Machine-learning estimates, not calculations

Formula, Functional, Remark, Result
Fm-3m Au(111) on C2/m MnPS3(001), ML-predicted r2SCAN+rVV10, this method failed a lab check: work of separation, work of interfacial separation 0.5 J m⁻²
interface between Mg(0001) and YB2(10−11), ML-predicted r2SCAN+rVV10, "this method has passed no lab check, and failed one on pairs that react", work of separation (WoS) 1.6 J m⁻²
Ibam V6Si5(010) on Fd-3m YIr2(100), ML-predicted r2SCAN+rVV10, -, work of interfacial separation 4.3 J m⁻²
film of TaN(11-20) [P-62m] on Cu2SnTe3(010) [Imm2], ML-predicted r2SCAN+rVV10, -, work of interfacial separation 0.7 J m⁻²
film of Er(10-10) [P63/mmc] on ZrH2(112) [I4/mmm], ML-predicted r2SCAN+rVV10, -, work of interfacial separation 2.3 J m⁻²
film of V3Sb(110) [Pm-3n] on BaPbO3(100) [Imma], ML-predicted r2SCAN+rVV10, this method failed a lab check: work of separation, work of interfacial separation 5.3 J m⁻²
film of Ni3Si(110) [Pm-3m] on Cs2GeF6(110) [Fm-3m], ML-predicted r2SCAN+rVV10, this method failed a lab check: work of separation, work of interfacial separation 0.6 J m⁻²
P63/mmc Ru(10-10) on I4/mmm TiGa3(001), ML-predicted r2SCAN+rVV10, -, work of interfacial separation 4.8 J m⁻²
Fm-3m Ir2P(100) on Pm-3m NdCd(111), ML-predicted r2SCAN+rVV10, -, work of interfacial separation 4.2 J m⁻²
film of Ca(110) [Fm-3m] on Rb2S(111) [Fm-3m], ML-predicted r2SCAN+rVV10, this method failed a lab check: work of separation, work of interfacial separation 0.4 J m⁻²
film of LaPt2(111) [Fd-3m] on YPd3(111) [Pm-3m], ML-predicted r2SCAN+rVV10, -, work of interfacial separation 3.2 J m⁻²
Pnnm FeP2(010) on R-3 MgPdF6(0001), ML-predicted r2SCAN+rVV10, -, work of interfacial separation 3.1 J m⁻²
film of HfW2(100) [Fd-3m] on SrTe(100) [Fm-3m], ML-predicted r2SCAN+rVV10, this method failed a lab check: work of separation, work of interfacial separation 1.4 J m⁻²
film of OsSi(100) [P213] on SiC2N4(100) [Pn-3m], ML-predicted r2SCAN+rVV10, -, work of interfacial separation 2.1 J m⁻²
film of Gd3BiO3(001) [C2/m] on SrZnO2(001) [Pnma], ML-predicted r2SCAN+rVV10, -, work of interfacial separation 1.3 J m⁻²
film of NiS(11-20) [R3m] on GaS(0001) [P63/mmc], ML-predicted r2SCAN+rVV10, this method failed a lab check: work of separation, work of interfacial separation 0.3 J m⁻²
film of TiSi(001) [Pnma] on GdTaO4(11-1) [P2/c], ML-predicted r2SCAN+rVV10, this method failed a lab check: work of separation, work of interfacial separation 1.4 J m⁻²
film of Ti3Al(10-10) [P63/mmc] on LiTl(110) [Pm-3m], ML-predicted r2SCAN+rVV10, -, work of interfacial separation 2.2 J m⁻²
film of Nb2AlC(10-10) [P63/mmc] on YbPd(110) [Pm-3m], ML-predicted r2SCAN+rVV10, -, work of interfacial separation 1.9 J m⁻²
film of Ta2GaC(0001) [P63/mmc] on TbHg(100) [Pm-3m], ML-predicted r2SCAN+rVV10, -, work of interfacial separation 3.5 J m⁻²
film of TbTe(100) [Fm-3m] on Pt(100) [Fm-3m], ML-predicted r2SCAN+rVV10, -, work of interfacial separation 3.2 J m⁻²
film of CuRhO2(01-12) [R-3m] on Mg3NF3(100) [Pm-3m], ML-predicted r2SCAN+rVV10, -, work of interfacial separation 1.8 J m⁻²
film of Li(100) [Im-3m] on Ge(100) [Fd-3m], ML-predicted r2SCAN+rVV10, this method failed a lab check: work of separation, work of interfacial separation 2.1 J m⁻²
film of V3S(100) [I-42m] on Al(110) [Fm-3m], ML-predicted r2SCAN+rVV10, -, work of interfacial separation 3 J m⁻²